ML-RPBE gives the (110) face of Hf2B17 (space group I4/m, #87) a H adsorption energy (RPBE) of -0.66 eV.
ML-RPBE predicts that the (100) face of WMnRuAl (space group F-43m, #216) has an O adsorption energy (RPBE) of -1.50 eV.
ML-RPBE gives the (210) face of OSe (space group P42/m, #84) a C adsorption energy (RPBE) of 4.35 eV.
ML-RPBE predicts that the (11-20) surface of Hf2Ta2Ni3 (space group P6/mmm) has a H adsorption energy (RPBE) of -0.94 eV.
ML-DFT (r2SCAN) predicts that the (101) face of RuSi3 (space group P-1, #2) has a ΔE_H* (r2SCAN) of -0.59 eV.
ML-RPBE gives the (111) face of Al11Zn2Ga2Pd5 (space group Ibca, #73) a H adsorption energy (RPBE) of -0.11 eV.
ML-RPBE predicts that the (10-17) surface of Y9Ti5Ga2P8 (space group R-3m) has an OH adsorption energy (RPBE) of -2.33 eV.
ML-RPBE gives the (42-3) surface of Y2IrGe2 (space group C2/m) an OH adsorption energy (RPBE) of -1.48 eV.
ML-DFT (r2SCAN) predicts that the (112) face of Ba2Pt2Mo (space group Immm, #71) has a ΔE_S* (r2SCAN) of -2.82 eV.
ML-RPBE predicts that the (011) face of Ca2Ge3As10Se9 (space group Pnma, #62) has a H adsorption energy (RPBE) of 0.25 eV.
ML-DFT (r2SCAN) predicts that the (211) face of LaY2Cu2 (space group P4/mbm, #127) has a ΔE_S* (r2SCAN) of -3.88 eV.
ML-RPBE gives the (110) face of MgPd2SnTe2 (space group P-4m2, #115) a H adsorption energy (RPBE) of 0.18 eV.
an ML model of the study of adsorption in HSE06 (starting from r2SCAN's structures) predicts that the (10-10) face of CaScMg6 (space group P-6m2, #187) has an energy of adsorption of CH3 from the Heyd–Scuseria–Ernzerhof (HSE06) functional of 0.25 eV.
ML-RPBE predicts that the (401) surface of La3Ni4Zn2 (space group C2/m) has a H adsorption energy (RPBE) of -0.58 eV.
an ML model of the study of adsorption in HSE06+D4 (starting from r2SCAN's structures) gives the (0001) face of YRhAl (space group P-62m, #189) a ΔE_C* (HSE06+D4) of 2.15 eV.
an ML model of the study of adsorption in HSE06 (starting from r2SCAN's structures) predicts that the (0001) face of Ta3W2Os (space group P-3m1, #164) has a HSE06 ΔE_ads(N) of -2.07 eV.